Estimates, from a fitted model

For each compound: ML-estimated band-gap energy [electron volts]; ML-estimated atomic volume [Å³]
CsAlP4O12: 7.76 14.6
Sr0.6Zn0.4S2: 2.69 22
Cu6H12Pb6O24: 2.30 10.6
H2Sb0.1Os0.9Cl4O2: 1.67 18.9
Ag9Se9Ga4Sb3S6: 1.63 24
Na2Zr3O7 (#11): 5.18 13.2
AgIn5S7.9Se0.1 (Fd-3m): 1.79 23
S0.8Te0.2: 2.00 26